Surrogate-model predictions

Calculations on a film of gold (100) on KPrS2 (10-14) with ML-estimated r2SCAN+rVV10 (remark: this method failed a lab check: work of separation) yield a work of interfacial separation of 0.9 J m-2.

Calculations on a film of Bi4Se3 (0001) on thorium mononitride (110) with ML-estimated r2SCAN+rVV10 yield a work of interfacial separation of 2 J m-2.

Calculations on a film of tantalum diarsenide (10-1) on tantalum dioxide (100) with ML-estimated r2SCAN+rVV10 yield a work of interfacial separation of 0.66 J m-2.

Calculations on a film of platinum manganese (001) on Zr5Si3 (10-10) with ML-estimated r2SCAN+rVV10 yield a work of interfacial separation of 3.6 J m-2.

With ML-estimated r2SCAN+rVV10, we obtain for a film of Co2MnGa (100) on HfPdSn (100) (remark: this method failed a lab check: work of separation) a work of interfacial separation of 3.47 J m-2.

With ML-estimated r2SCAN+rVV10, we obtain for a film of trichromium silicide (110) on gold (110) a work of interfacial separation of 3.82 J m-2.

Calculations on Im-3m Fe(100) on R-3 BaSnF6(11-20) with ML-estimated r2SCAN+rVV10 (remark: this method failed a lab check: work of separation) yield a work of interfacial separation of 0.61 J m-2.

Calculations on a film of Nb2AlC (0001) on LaNi2 (100) with ML-estimated r2SCAN+rVV10 yield a work of interfacial separation of 3.95 J m-2.

Calculations on a film of scandium monosulfide (100) on niobium monoboride (111) with ML-estimated r2SCAN+rVV10 yield a work of interfacial separation of 2.57 J m-2.

Calculations on Fd-3m LiZn(110) on Fm-3m PrN(100) with ML-estimated r2SCAN+rVV10 (remark: this method failed a lab check: work of separation) yield a work of interfacial separation of 1.08 J m-2.

With ML-estimated r2SCAN+rVV10, we obtain for P63/mmc MnBi(10-10) on I-42m Cu2CdGeTe4(110) (remark: this method failed a lab check: work of separation) a work of interfacial separation of 0.95 J m-2.

With ML-estimated r2SCAN+rVV10, we obtain for a film of terbium arsenide (100) on fcc cobalt (110) a work of interfacial separation of 2.54 J m-2.